Estimated by a model fitted to DFT

According to ML-r2SCAN+rVV10, Fm-3m NaCl(110) on R-3 ZnPtF6(01-12) has a W_sep of 0.59 J m-2.
At the ML-r2SCAN+rVV10 level, tetragonal CoPt (100) on a fcc Al (110) substrate shows a W_sep of 4.62 J m-2.
According to ML-r2SCAN+rVV10, TaN (10-10) [P-6m2] on a cubic YB6 (110) substrate has a W_sep of 2.97 J m-2.
At the ML-r2SCAN+rVV10 level, the Fe (110)–ScPO4 (100) interface (remark: this method failed a lab check: a work of adhesion's change between two substrates) shows a W_sep of 0.99 J m-2.
According to ML-r2SCAN+rVV10, the Mg (0001)–ZnAl2O4 (001) interface (remark: this method failed a lab check: a work of adhesion's change between two substrates) has a W_sep of 1.01 J m-2.
At the ML-r2SCAN+rVV10 level, the Al (111)–Si-terminated W5Si3 (110) interface (remark: this method has passed no lab check, and failed one on pairs that react) shows a W_sep of 2.13 J m-2.
At the ML-r2SCAN+rVV10 level, rhombohedral PdCoO2 (0001) on a PbFCl-type NdOCl (001) substrate (remark: this method failed a lab check: work of separation) shows a W_sep of 1.08 J m-2.
According to ML-r2SCAN+rVV10, Fm-3m ScSb(100) on Pna21 MgGeN2(100) (remark: this method failed a lab check: work of separation) has a W_sep of 1.37 J m-2.
According to ML-r2SCAN+rVV10, orthorhombic CuTe (001) on a tetragonal CuAlS2 (110) substrate (remark: this method failed a lab check: work of separation) has a W_sep of 0.22 J m-2.
At the ML-r2SCAN+rVV10 level, tetragonal SrMoO4 (001) on an α-CdP2 (110) substrate shows a W_sep of 0.61 J m-2.
At the ML-r2SCAN+rVV10 level, δ-Ni2Si (101) on a rhombohedral KErTe2 (0001) substrate (remark: this method failed a lab check: work of separation) shows a W_sep of 0.45 J m-2.
According to ML-r2SCAN+rVV10, hexagonal Nb5N6 (0001) on a cubic MgAu (110) substrate has a W_sep of 2.04 J m-2.
According to ML-r2SCAN+rVV10, orthorhombic Co2Si (101) on a cubic ZrN (100) substrate has a W_sep of 3.48 J m-2.
According to ML-r2SCAN+rVV10, hexagonal InN (11-20) on an orthorhombic Ge2ON2 (110) substrate has a W_sep of 1.62 J m-2.
At the ML-r2SCAN+rVV10 level, hexagonal MoSe2 (0001) on a rock-salt LiI (111) substrate shows a W_sep of 0.26 J m-2.
According to ML-r2SCAN+rVV10, P63/mmc ZrNi3(0001) on Fd-3m YPt2(111) has a W_sep of 4.14 J m-2.
According to ML-r2SCAN+rVV10, monoclinic Cu2SiS3 (010) on a c-BN (110) substrate has a W_sep of 1.04 J m-2.
At the ML-r2SCAN+rVV10 level, L10 NbIr (100) on a Mn5Si3-type Y5Si3 (10-10) substrate shows a W_sep of 4.41 J m-2.
At the ML-r2SCAN+rVV10 level, rock-salt NaI (100) on a cubic K2SnCl6 (100) substrate shows a W_sep of 0.15 J m-2.
According to ML-r2SCAN+rVV10, Pnma ZrPtGe(100) on Im-3m Li(100) has a W_sep of 2.46 J m-2.
According to ML-r2SCAN+rVV10, A15 Nb3Te (110) on a cubic TiIr3 (110) substrate has a W_sep of 6.18 J m-2.
According to ML-r2SCAN+rVV10, hexagonal Re (0001) on a hexagonal TaSi2 (10-11) substrate has a W_sep of 4.22 J m-2.
At the ML-r2SCAN+rVV10 level, bcc Li (100) on a tetragonal K2MgH4 (001) substrate (remark: this method failed a lab check: work of separation) shows a W_sep of 0.33 J m-2.
According to ML-r2SCAN+rVV10, P63/mmc TaS2(0001) on R-3 ZnSnF6(01-12) (remark: this method failed a lab check: work of separation) has a W_sep of 0.2 J m-2.